- Ge1 O8 Zr3 (I-42m), point defect Al_Zr, at the defect's most favorable μ limit: ML-r²SCAN with HSE06 band edges (remark: further charges may be stable) formation energy with Fermi level in mid gap 0.32 eV
- ordered In0.5Al0.5N (Pmc2_1), point defect Eu_i: an ML model of the study of a defect (r²SCAN, against HSE06's band edges) (remark: further charges may be stable) defect's formation energy in mid-gap, under the growth that favours it 3.49 eV
- PbCO3 (Pnma), Bi on Pb's site, in the growth that favours it most: ML-r²SCAN with HSE06 band edges (remark: further charges may be stable) formation energy with Fermi level in mid gap -0.14 eV
- Be2 K2 Na4 O5 (P4_2/mnm), point defect S_O, at the defect's most favorable μ limit: ML-r²SCAN with HSE06 band edges (remark: further charges may be stable) formation energy with Fermi level in mid gap 1.66 eV
- Cd2 Ge3 O8 (P6_3mc), point defect V_Cd, at the defect's most favorable μ limit: ML-r²SCAN with HSE06 band edges (remark: further charges may be stable) formation energy with Fermi level in mid gap 3.21 eV
- ordered Rb0.5K1.5CuAs (Pm), point defect As_i, at the defect's most favorable μ limit: ML-r²SCAN with HSE06 band edges (remark: further charges may be stable) formation energy with Fermi level in mid gap 1.49 eV
- Mg1 Mo1 O6 Sr2 (I4/m), point defect Co_i, at the defect's most favorable μ limit: ML-r²SCAN with HSE06 band edges (remark: further charges may be stable) formation energy with Fermi level in mid gap 0.90 eV
- PrOBr (P4/nmm), interstitial Pr, in the growth that favours it most: ML-r²SCAN with HSE06 band edges (remark: further charges may be stable) formation energy with Fermi level in mid gap 4.09 eV
- Cs5 F6 K1 (C2/m), point defect Ba_K, at the defect's most favorable μ limit: ML-r²SCAN with HSE06 band edges (remark: further charges may be stable) formation energy with Fermi level in mid gap -2.18 eV
- Ca1 Hg1 O1 S1 (P6_3mc), point defect La_Ca: an ML model of the study of a defect (r²SCAN, against HSE06's band edges) (remark: further charges may be stable) defect's formation energy in mid-gap, under the growth that favours it -0.22 eV
- Ba1 La2 O4 (Fd-3m), point defect N_O, at the defect's most favorable μ limit: ML-r²SCAN with HSE06 band edges (remark: further charges may be stable) formation energy with Fermi level in mid gap 1.64 eV
- Be1 Cd1 Te2 (I-42d), point defect H_i: an ML model of the study of a defect (r²SCAN+rVV10, against HSE06's band edges) (remark: further charges may be stable) defect's formation energy in mid-gap, under the growth that favours it 1.73 eV
- Lu1 Te2 Tl1 (R-3m), point defect Pb_Tl, at the defect's most favorable μ limit: ML-r²SCAN+rVV10 with HSE06 band edges (remark: further charges may be stable) formation energy with Fermi level in mid gap 0.74 eV
- Ge3 Se2 Te1 (P3m1), point defect Ga_Ge, at the defect's most favorable μ limit: ML-r²SCAN+rVV10 with HSE06 band edges (remark: further charges may be stable) formation energy with Fermi level in mid gap 0.52 eV
- Cd1 S1 (Pnma), point defect F_S, at the defect's most favorable μ limit: ML-r²SCAN+rVV10 with HSE06 band edges (remark: further charges may be stable) formation energy with Fermi level in mid gap 0.28 eV
- Ba1 O7 Te2 Zn1 (Ama2), point defect S_O, at the defect's most favorable μ limit: ML-r²SCAN with HSE06 band edges (remark: further charges may be stable) formation energy with Fermi level in mid gap 5.28 eV
- In1 Li1 O6 Ti2 (R32), point defect H_i, at the defect's most favorable μ limit: ML-r²SCAN with HSE06 band edges (remark: further charges may be stable) formation energy with Fermi level in mid gap -0.01 eV
- In2Si2O7 (Fd-3m), interstitial O: an ML model of the study of a defect (r²SCAN, against HSE06's band edges) (remark: further charges may be stable) defect's formation energy in mid-gap, under the growth that favours it 3.71 eV
- fluorite CaF2, point defect O_F, at the defect's most favorable μ limit: ML-r²SCAN with HSE06 band edges (remark: further charges may be stable) formation energy with Fermi level in mid gap 1.09 eV
- Cu1 Fe1 S4 Zn2 (I-42m), point defect Al_Zn, at the defect's most favorable μ limit: ML-r²SCAN with HSE06 band edges (remark: further charges may be stable) formation energy with Fermi level in mid gap 0.16 eV
- Cd1 Te4 Y2 (Fd-3m), point defect F_Te, at the defect's most favorable μ limit: ML-r²SCAN with HSE06 band edges (remark: further charges may be stable) formation energy with Fermi level in mid gap 0.82 eV
- C8H8AgN3O3 (P-1), N on the Ag site, growth conditions giving the lowest defect formation energy: ML-r²SCAN with HSE06 band edges (remark: further charges may be stable) formation energy with Fermi level in mid gap 2.61 eV
- Mg4FeS5 (R-3m), Li on Mg's site: an ML model of the study of a defect (r²SCAN, against HSE06's band edges, with one trapped carrier's self-interaction removed) (remark: further charges may be stable) defect's formation energy in mid-gap, under the growth that favours it -0.31 eV
- Ga1 S5 Sc1 Sr2 (Cmc2_1), point defect I_S, at the defect's most favorable μ limit: ML-r²SCAN with HSE06 band edges (remark: further charges may be stable) formation energy with Fermi level in mid gap 0.84 eV
- Ca2 O7 V2 (C2/c), point defect Tb_Ca: an ML model of the study of a defect (r²SCAN, against HSE06's band edges) (remark: further charges may be stable) defect's formation energy in mid-gap, under the growth that favours it -0.70 eV
- As1 Nb1 O4 (P2_1/c), point defect C_i: an ML model of the study of a defect (r²SCAN, against HSE06's band edges) (remark: further charges may be stable) defect's formation energy in mid-gap, under the growth that favours it 1.85 eV
- O5 Sc2 Zr1 (Cmcm), point defect Sc_i, at the defect's most favorable μ limit: ML-r²SCAN with HSE06 band edges (remark: further charges may be stable) formation energy with Fermi level in mid gap -2.21 eV
- ScMg2NbN4 (Pmn21), Nb vacancy, in the growth that favours it most: ML-r²SCAN with HSE06 band edges (remark: further charges may be stable) formation energy with Fermi level in mid gap 6.83 eV
- Al4 Ba1 S7 (Pmn2_1), point defect Mg_Al, at the defect's most favorable μ limit: ML-r²SCAN with HSE06 band edges (remark: further charges may be stable) formation energy with Fermi level in mid gap 0.30 eV
- Ag2 Ga2 O1 Po3 (C2), point defect Po_O, at the defect's most favorable μ limit: ML-r²SCAN with HSE06 band edges (remark: further charges may be stable) formation energy with Fermi level in mid gap 1.02 eV
- Ba1 O3 Ti1 (P6_3/mmc), point defect V_O: an ML model of the study of a defect (r²SCAN, against HSE06's band edges) (remark: further charges may be stable) defect's formation energy in mid-gap, under the growth that favours it -2.72 eV
- P2 Sn1 Zn1 (I-42d), point defect Cl_P, at the defect's most favorable μ limit: ML-r²SCAN with HSE06 band edges (remark: further charges may be stable) formation energy with Fermi level in mid gap 1.21 eV